Surrogate-model predictions

monoclinic ZrO2, Se at a site normally held by O paired with a single Ba atom replacing Zr at nearest-neighbour distance by estimated HSE06 (remark: shallow levels aren't counted) => transition level above valence band (+2/0) 1.68 eV
diamond-cubic Ge [Fd-3m], interstitial Co next to interstitial Li by surrogate HSE06 (remark: shallow levels aren't counted) => transition level above valence band (+2/0) 0.65 eV
α-quartz SiO2, complex of substitutional boron on the silicon sublattice and gallium in place of one oxygen atom by surrogate HSE06 (remark: shallow levels aren't counted) => transition level above valence band (+2/+1) 2.14 eV
monoclinic HfO2, one Sn atom in place of a host Hf atom next to the Fe-on-Hf substitution by ML-HSE06 => neutral complex dissociation energy 0.04 eV
α-Al2O3 [R-3c], As on Al's site next to La on Al's site by ML-estimated HSE06 (remark: shallow levels aren't counted) => thermodynamic 0/-2 level above the valence band 5.92 eV
wurtzite GaN, 1NN complex of a vacancy left by a missing N atom with I at a site normally held by N by ML-HSE06 => binding energy of the neutral pair 1.67 eV
MgO [Fm-3m], B on Mg's site next to Hf on Mg's site by ML-HSE06 (remark: shallow levels aren't counted) => (+3/+2) level measured from the valence band maximum 4.77 eV
C, O_C + V_C complex, q = +1, diamond-cubic by estimated r2SCAN => migration energy 6.32 eV
Si [Fd-3m], 0 state of N in interstitial configuration, diamond-cubic by ML-estimated r2SCAN => migration barrier 1.01 eV
β-Ga2O3 [C2/m], magnesium on the gallium site next to substitutional rhenium on the gallium sublattice by estimated HSE06 => neutral-state association energy 3.29 eV
zinc-blende SiGe, first-neighbour pair formed by the O interstitial and the O_Ge substitutional defect, an ordered alloy by ML-HSE06 => binding energy (positive if they attract) (Fermi level at mid-gap) 1.27 eV
Hf0.5Zr0.5O2 in hafnia's polar orthorhombic form, with Hf and Zr in alternate (001) planes, nearest-neighbor pair of silicon at a hafnium site and a Be_Hf substitution by estimated HSE06 (remark: shallow levels aren't counted) => E(-2/-4) − E_VBM 5.25 eV
rutile GeO2, Mn on the Ge sublattice with the Mg_Ge substitutional defect as its nearest neighbour by ML-estimated HSE06 => binding energy (Fermi level at the valence band's top) 0.56 eV
h-BN [P63/mmc], complex of a gallium atom occupying a boron site and rhenium on the boron site by estimated HSE06 => fixed-charge binding energy for Ga_B(0) + Re_B(0) → Ga_B–Re_B(0) 0.64 eV
ZB GaAs, Mn substituting for Ga directly beside an interstitial O atom by surrogate HSE06 => binding energy (attraction positive) for Mn_Ga(-1) + O_i(0) → Mn_Ga–O_i(-1) 0.21 eV
4H-SiC [P63mc], As substituting for Si paired with substitutional Mg on the Si sublattice by ML-HSE06 => energy gain upon As_Si(+1) + Mg_Si(-2) → As_Si–Mg_Si(-1) 0.9 eV